Estimates, from a fitted model

Table. ML-estimated room-temperature thermal conductivity [W/(m K)].
Tm₀.₂Al₀.₈Sb, 5.6
RbAg5Te3, 0.19
TiCoBi, 14
Tl₄Bi₂Se₅, 0.49
O₃OsCa, 4.9
Mg₀.₅Ti₀.₅Cl₂, 2.1
O₀.₁₅Pr₀.₈₅Sc₀.₉₅P, 3.6
RbSe, 0.8